Surrogate-model predictions

[surrogate HSE06] rhombohedral LaAlO3 (R-3c), Nb_La-Li_i complex: neutral complex dissociation energy = 0.94 eV
[ML-predicted r2SCAN] Y3Al5O12 (Ia-3d), interstitial Sc in charge state +1, garnet: activation energy for migration = 0.93 eV